Crystal & Symmetry & Theory & Remark & Result \\
\hline
Tl₂TiO₃ (120) & Aem2 & ML-DFT-r2SCAN & - & surface energy 0.33 J/m² \\
I4/mmm Ca4Bi2O(001) on I-42d CuInS2(110) & - & ML-r2SCAN+rVV10 with HSE06 band edges & - & valence offset (film less substrate) 1.16 eV \\
Ba₂AlRuO₆ & Fm3̄m & ML-DFT-r2SCAN & without LO-TO splitting & highest zone-center phonon frequency 730 cm⁻¹ \\
SnCuO₂ & Cmcm & ML-DFT-HSE06 & - & electronic permittivity 5.88 \\